Neural-network predictions for materials that may not exist (not first-principles results).

We ran ML-r²SCAN on the (011) face of C1 Ge1 Mo2 Sn1 (space group Pnma) and found that its work function is 4.4 eV.
We ran ML-r²SCAN on the (023) surface of LiRuO4 (space group Cmcm) and found that its work function is 6.1 eV.
When the (0001) surface of BaPtTiO6 (space group P312) is calculated with ML-r²SCAN, the work function is 3.5 eV.
When the (0001) face of C4 Hf3 Ta1 (space group R-3m) is calculated with ML-r²SCAN, the work function is 3.3 eV.
We ran ML-r²SCAN on the (107) face of Fe2 Ir3 (space group I4/mmm) and found that its work function is 5.1 eV.
When the (001) face of Ni2 Rh1 Ta1 (space group I4/mmm) is calculated with ML-r²SCAN, the work function is 4.5 eV.
When the (001) face of Ag2 Mn1 Ti1 (space group I4/mmm) is calculated with ML-r²SCAN, the work function is 4.0 eV.
When the (001) surface of ScHf2TiN4 (space group P2/m) is calculated with ML-r²SCAN, the work function is 2.9 eV.